Surrogate-model predictions

At the ML-HSE06 level, the nearest-neighbour pair of substitutional Si on the O site and a vacant O site in polar orthorhombic HfO2 (Pca21) shows a binding energy (Fermi level at the host's own trapped hole's level) of -1.81 eV.
According to estimated HSE06, the Fe_Al-I_O pair in α-Al2O3 (R-3c) has a fixed-charge binding energy for Fe_Al(-2) + I_O(-1) → Fe_Al–I_O(-3) of 1.13 eV.